Learned estimates of DFT results for real and hypothetical materials

- SrNb4Mo4O18 [C2/m]: ML-r2SCAN+U transverse elastic wave velocity vt 4.1 km/s
- gadolinium molybdate [Pbcn, No. 60]: ML-r²SCAN transverse elastic wave velocity vt 2.0 km/s
- Zn2Eu2CaSr4 [P4/mmm, No. 123]: ML-r²SCAN transverse elastic wave velocity vt 1.7 km/s
- N3CoAl2C [Fd-3m, No. 227]: ML-r²SCAN transverse elastic wave velocity vt 5.5 km/s